Q: What does ML-r²SCANh give for Gd3ScSi3SnO14 (space group P21/c)?
A: The high-frequency relative permittivity is 3.39.

Q: What does ML-DFT (r2SCAN) give for cubic Y2SrO4 (space group Fd-3m, cubic)?
A: The high-frequency relative permittivity is 3.50.

Task: estimate the ML-DFT (r2SCAN) result for orthorhombic HgNa2SiSe4 (space group Pnma, orthorhombic).
Answer: electronic contribution to the dielectric constant from r2SCAN 5.36

Q: What does ML-r²SCAN and HSE06 give for rhombohedral Ba7BiNi6O18 (space group R-3, rhombohedral)?
A: The high-frequency relative permittivity is 4.92.

Task: estimate the ML-PBEsol+U result for rhombohedral ZnTiSnP3O12 (space group R3c, rhombohedral).
Answer: high-frequency relative permittivity 3.09

Q: What does ML-DFT (r2SCAN) give for monoclinic ScLu7Li3O21 (space group C2/c, monoclinic)?
A: The high-frequency relative permittivity is 3.88.

Q: What does ML-HSE06, on the structure from r²SCAN+rVV10 give for rhombohedral AgZnLi3P2 (space group R3m, rhombohedral)?
A: The high-frequency dielectric constant (HSE06) is 9.3.

Task: estimate the ML-DFT (r2SCAN) result for tetragonal TiBa4As4 (space group P4_2/nmc, tetragonal).
Answer: electronic contribution to the dielectric constant from r2SCAN 8.5

Task: estimate the ML-r²SCAN and r²SCAN+rVV10 result for CdAu2SnS4 (space group C2/m).
Answer: high-frequency relative permittivity 7.84

Q: What does ML-DFT (r2SCAN) give for rhombohedral GaInAl2Sb4 (space group R3m, rhombohedral)?
A: The high-frequency relative permittivity is 12.8.

Q: What does ML-r²SCAN and HSE06 give for monoclinic Rb2Fr3AtO6 (space group C2/m, monoclinic)?
A: The high-frequency relative permittivity is 3.27.

Q: What does ML-hybrid DFT (HSE06) give for Mg2V2SiSn3Ge4O20 (space group C2/c)?
A: The high-frequency relative permittivity is 3.75.